Estimated by a model fitted to DFT

Calculations on Cmcm ScGe2(010) on P63/mcm Zr5Al3C(10-10) with ML-estimated r2SCAN+rVV10 yield a work of separation W$_{sep}$ of 3.52 J/m².

With ML-estimated r2SCAN+rVV10, we obtain for Mg(0001) on YSi(111) (CrB structure) (remark: this method has passed no lab check, and failed one on pairs that react) a work of separation W$_{sep}$ of 1.35 J/m².

Calculations on I4/mmm TiH$_2$(101)/Pmn2$_1$ Ag$_3$AsS$_4$(110) with ML-estimated r2SCAN+rVV10 (remark: this method failed a lab check: work of separation) yield a work of separation W$_{sep}$ of 1.48 J/m².

Calculations on P6/mmm ThIr5(0001) on P6322 Ni3N(0001) with ML-estimated r2SCAN+rVV10 yield a work of separation W$_{sep}$ of 5.01 J/m².

With ML-estimated r2SCAN+rVV10, we obtain for P6$_3$/mmc Os(10$\bar{1}$0)/C2/m Y$_2$Si$_2$O$_7$(110) (remark: this method failed a lab check: work of separation) a work of separation W$_{sep}$ of 1.27 J/m².

Calculations on P6$_3$/mmc YSF(0001)/P$\bar{3}$m1 La$_2$O$_3$(0001) with ML-estimated r2SCAN+rVV10 yield a work of separation W$_{sep}$ of 1.34 J/m².

Calculations on P4/mcc NbTe$_4$(111)/P$\bar{3}$1m Ta$_2$N(0001) with ML-estimated r2SCAN+rVV10 yield a work of separation W$_{sep}$ of 3 J/m².

Calculations on Pt(001) on a tungsten carbide-structured TaN(10$\bar{1}$0) substrate with ML-estimated r2SCAN+rVV10 (remark: this method has passed no lab check, and failed one on pairs that react) yield a work of separation W$_{sep}$ of 2.51 J/m².

Calculations on P6$_3$mc Ru$_7$B$_3$(0001)/P6$_3$/mmc Tb(0001) with ML-estimated r2SCAN+rVV10 yield a work of separation W$_{sep}$ of 4.89 J/m².

With ML-estimated r2SCAN+rVV10, we obtain for Pm$\bar{3}$m ScPt(110)/P2$_1$/c Ca$_3$WO$_6$(010) (remark: this method failed a lab check: work of separation) a work of separation W$_{sep}$ of 1.87 J/m².

Calculations on P6$_3$/mmc Co(0001)/P6/mmm LaGa$_2$(0001) with ML-estimated r2SCAN+rVV10 yield a work of separation W$_{sep}$ of 3.47 J/m².

Calculations on C2/m Ni$_3$Sn$_4$(001)/R$\bar{3}$m CuAlO$_2$(01$\bar{1}$2) with ML-estimated r2SCAN+rVV10 (remark: this method failed a lab check: work of separation) yield a work of separation W$_{sep}$ of 0.9 J/m².

With ML-estimated r2SCAN+rVV10, we obtain for the CsF(100)/Rb2PtCl6(100) interface a work of separation W$_{sep}$ of 0.24 J/m².

With ML-estimated r2SCAN+rVV10, we obtain for Fd$\bar{3}$m TiW(110) [bcc (110)]/F$\bar{4}$3m AlP(110) (remark: this method failed a lab check: work of separation) a work of separation W$_{sep}$ of 2.7 J/m².

With ML-estimated r2SCAN+rVV10, we obtain for I4/mcm Mo$_5$Si$_3$(100)/P4$_2$/mnm MgTa$_2$O$_6$(100) (remark: this method failed a lab check: work of separation) a work of separation W$_{sep}$ of 1.33 J/m².

Calculations on I4/mmm WSi2(101) on Cmcm HfSi2(001) with ML-estimated r2SCAN+rVV10 yield a work of separation W$_{sep}$ of 2.87 J/m².

With ML-estimated r2SCAN+rVV10, we obtain for P6$_3$/mmc Hf(0001)/P6/mmm NdGa$_2$(10$\bar{1}$2) a work of separation W$_{sep}$ of 2.84 J/m².

With ML-estimated r2SCAN+rVV10, we obtain for Pm$\bar{3}$m NbIr$_3$(111)/C2/m NbTe$_2$(20$\bar{1}$) a work of separation W$_{sep}$ of 1.89 J/m².

Calculations on Pbcn W$_2$C(010)/Fm$\bar{3}$m Au(111) with ML-estimated r2SCAN+rVV10 yield a work of separation W$_{sep}$ of 3.26 J/m².

With ML-estimated r2SCAN+rVV10, we obtain for Rh(001) on a BeAl$_2$O$_4$(100) substrate (remark: this method failed a lab check: a work of adhesion's change between two substrates) a work of separation W$_{sep}$ of 1.98 J/m².

Calculations on Pmmn Cu$_3$Al(001)/Pnma TlAgTe(001) with ML-estimated r2SCAN+rVV10 (remark: this method failed a lab check: work of separation) yield a work of separation W$_{sep}$ of 1.4 J/m².

Calculations on P6$_4$22 TaSi$_2$(10$\bar{1}$0)/Pnma CoB(210) with ML-estimated r2SCAN+rVV10 yield a work of separation W$_{sep}$ of 3.57 J/m².

Calculations on Sn(100) on a BaO-ended BaTiO$_3$(001) substrate with ML-estimated r2SCAN+rVV10 (remark: this method failed a lab check: a work of adhesion's change between two substrates) yield a work of separation W$_{sep}$ of 0.51 J/m².

With ML-estimated r2SCAN+rVV10, we obtain for Sr(111) on V2C(110) (ζ-Fe2N structure) (remark: this method has passed no lab check, and failed one on pairs that react) a work of separation W$_{sep}$ of 2.07 J/m².

Calculations on Fm$\bar{3}$m LaSb(100)/C2/c GdNbO$_4$(110) with ML-estimated r2SCAN+rVV10 (remark: this method failed a lab check: work of separation) yield a work of separation W$_{sep}$ of 0.93 J/m².

Calculations on P6$_3$/mmc Ti$_2$AlN(10$\bar{1}$0)/I4$_1$/amd TbPO$_4$(100) with ML-estimated r2SCAN+rVV10 (remark: this method failed a lab check: work of separation) yield a work of separation W$_{sep}$ of 0.79 J/m².

With ML-estimated r2SCAN+rVV10, we obtain for P$\bar{6}$m2 MoP(0001)/Pm$\bar{3}$m Ni$_3$Si(110) a work of separation W$_{sep}$ of 4.75 J/m².

Calculations on Cmcm CrB(111)/P$\bar{6}$m2 InSe(0001) with ML-estimated r2SCAN+rVV10 (remark: this method failed a lab check: work of separation) yield a work of separation W$_{sep}$ of 0.63 J/m².

Calculations on Pm$\bar{3}$m ScPt$_3$(100)/Pm$\bar{3}$m TlCl(110) with ML-estimated r2SCAN+rVV10 (remark: this method failed a lab check: work of separation) yield a work of separation W$_{sep}$ of 1.12 J/m².

Calculations on P6$_4$22 TaSi$_2$(10$\bar{1}$1)/P$\bar{1}$ HfZrO$_4$(110) [baddeleyite (110)] with ML-estimated r2SCAN+rVV10 (remark: this method failed a lab check: work of separation) yield a work of separation W$_{sep}$ of 1.48 J/m².

Calculations on C2/m CuAl(10$\bar{1}$)/P4mm BaTiO$_3$(100) with ML-estimated r2SCAN+rVV10 (remark: this method failed a lab check: work of separation) yield a work of separation W$_{sep}$ of 1.85 J/m².

Calculations on I4/mcm V$_5$Si$_3$(100)/P4$_2$/mnm MoO$_2$(100) with ML-estimated r2SCAN+rVV10 yield a work of separation W$_{sep}$ of 3.28 J/m².